ML estimates for possibly hypothetical materials (not calculations).

ML-r²SCAN predicts that Be2VN3 [Imm2, orthorhombic] (temperature: 300) has an average lattice thermal conductivity κ_L at room temperature without isotope scattering (Boltzmann transport equation, r2SCAN) of 82 W/mK.
ML-r2SCAN+rVV10 gives SrSn2Te3 [Pnma] (at 300 K) a κ_lat without phonon-isotope scattering of 0.72 W/mK.
ML-r2SCAN+rVV10 gives HfP2S7 [C2] (at 300 K) a κ_lat without phonon-isotope scattering of 2.30 W/mK.
ML-r2SCAN+U gives perovskite CaMnO3 [Pnma, orthorhombic] (T/K = 300) a κ_lat without phonon-isotope scattering of 9.3 W/mK.
ML-r²SCAN predicts that Sr2Co2O5 [Cc, monoclinic] (T/K = 300) has a κ_lat without phonon-isotope scattering of 1.66 W/mK.
ML-r²SCAN gives B4SiO8 [Pmn21, orthorhombic] an average lattice thermal conductivity κ_L at room temperature without isotope scattering (Boltzmann transport equation, r2SCAN) of 53 W/mK.
ML-r²SCAN predicts that TlAlSi2O6 [C2/c, monoclinic] (T/K = 300) has a κ_lat without phonon-isotope scattering of 1.72 W/mK.
ML-r2SCAN+U predicts that MgTcO3 [R3c] (at 300 K) has a κ_lat without phonon-isotope scattering of 17.4 W/mK.